Surrogate-model predictions

ZnGaInO4 (P2/m), pair made of Sc substituting for Zn and a Ga-site vacancy, ordered alloy / ML-predicted HSE06 hybrid DFT / association energy for neutral defects (positive means attraction): 1.81 eV
monoclinic HfO2 (P2_1/c), pair made of Lu substituting for Hf and Na substituting for Hf / surrogate HSE06 hybrid DFT / association energy for Lu_Hf^-1 + Na_Hf^-1 → (Lu_Hf–Na_Hf)^-2 (positive means attraction): 0.16 eV
rutile (TiO2), pair made of Cl substituting for O and Si substituting for Ti / surrogate HSE06 hybrid DFT / association energy for neutral defects (positive means attraction): 0.28 eV
quartz (SiO2) (P3_221), pair made of antisite Si on the O sublattice and interstitial C / ML-HSE06 hybrid DFT / association energy for neutral defects (positive means attraction): 4.39 eV
bixbyite In2O3 (Ia-3), N on O's site next to interstitial K / ML-estimated HSE06 hybrid DFT / association energy for Fermi level at the host's own trapped hole's level (positive means attraction): -2.1 eV
c-BN, pair made of K substituting for B and Zr substituting for B / estimated HSE06 hybrid DFT / association energy for EF = Ev + Eg/2 (positive means attraction): 1.94 eV
2H-MoS2 (P6_3/mmc), pair made of C substituting for S and Te substituting for S / surrogate HSE06 hybrid DFT / association energy for p-type limit, EF = Ev (positive means attraction): 0.37 eV
cubic CaF2, pair made of Ti substituting for Ca and interstitial N / estimated HSE06 hybrid DFT / association energy for Ti_Ca^0 + N_i^-1 → (Ti_Ca–N_i)^-1 (positive means attraction): 0.7 eV